Calculated results with some random noise added

formula & symmetry & system & theory & remark & result \\
\hline
cubic BAs & F-43m & As_B-H_i complex & approximate HSE06 & - & binding energy evaluated at the valence band's top 0.69 eV \\
monoclinic ZrO2 & - & complex of substitutional lanthanum on the zirconium sublattice and a tantalum atom occupying a zirconium site & approximate HSE06 & - & energy lowering upon pairing, La_Zr(-1) + Ta_Zr(0) → La_Zr–Ta_Zr(-1) -0.19 eV \\
bulk 2H-MoS2 & - & nearest-neighbor pair of a H atom at an interstitial site and a H interstitial & approximate HSE06 & - & binding energy for all-neutral constituents 2.33 eV \\
HfZrO4 & Pc & vacancy on the O sublattice as a nearest neighbour of the O vacancy, an ordered alloy & approximate HSE06 & - & binding energy (positive if they attract) (v_O(+2) + v_O(+2) → v_O–v_O(+4)) -0.28 eV \\
hafnon, HfSiO4 & - & boron on the silicon site paired with phosphorus on the silicon site & approximate HSE06 & - & neutral complex dissociation energy 5.98 eV \\
wurtzite ZnO & - & Ag on Zn's site next to Al on Zn's site & approximate HSE06 & - & charge-conserving binding energy for Ag_Zn(0) + Al_Zn(+1) → Ag_Zn–Al_Zn(+1) 0.41 eV \\
wurtzite GaN & - & nearest-neighbor pair of magnesium on the gallium site and fluorine on the nitrogen site & approximate HSE06 & - & binding energy (positive if they attract) (between neutral defects) 3.85 eV \\
zinc-blende GaAs & - & Be_Ga-O_As pair & approximate HSE06 & - & pair binding energy (Be_Ga(-1) + O_As(+1) → Be_Ga–O_As(0)) 1.05 eV \\
rock-salt MgO & - & N_O substitutional defect immediately neighbouring one Na atom in place of a host Mg atom & approximate HSE06 & - & reaction energy gain for N_O(0) + Na_Mg(-1) → N_O–Na_Mg(-1) -0.51 eV \\
low quartz (SiO2) & - & Mg on the Si sublattice paired with a vacancy on the O sublattice at nearest-neighbour distance & approximate HSE06 & - & binding energy (positive if they attract) (Fermi level at mid-gap) 2.9 eV \\
diamond (C) & - & 1NN complex of one H atom in an interstitial position with Ge substituting for C & approximate HSE06 & Ge_C–H_i(0) is lower with its parts further apart & binding energy of the pair in charge state 0 -0.66 eV \\
zinc-blende GaP & - & Te-on-P substitution and a single Ga vacancy on neighbouring sites & approximate HSE06 & v_Ga can rearrange into a lower defect & pair binding energy (Te_P(+1) + v_Ga(0) → Te_P–v_Ga(+1)) 1.06 eV \\